V_O^{×} in Ag3 O4 P1 (P-43m) (O-rich) was studied in ML-r²SCAN, where its defect formation energy equals 3.09 eV.
Within ML-r2SCAN+D4, v_S^{×} in Ge1 S1 (Fddd) (S-rich) is found to have a defect formation energy of 2.22 eV.
V_Te^{×} in Ge2 Te3 (P-31m) (Te-rich) was studied in ML-r2SCAN+rVV10, where its defect formation energy equals 0.91 eV.
Within ML-r2SCAN+rVV10, v_Na^{×} in Ge1 Hg1 I1 Na2 S3 (P1) (Na-rich) is found to have a defect formation energy of 3.28 eV.